Estimates for ideal, clean interfaces

Task: estimate the ML-r2SCAN+rVV10 result for a P6222 TaGe2 (0001)/P-3m1 Sb2Te (0001) stack.
Answer: work of separation 1.2 J/m²

Q: What does ML-r2SCAN+rVV10 give for a Pnma MgB4 (100)/P-3m1 CaI2 (0001) stack?
A: The work of separation is 0.3 J/m².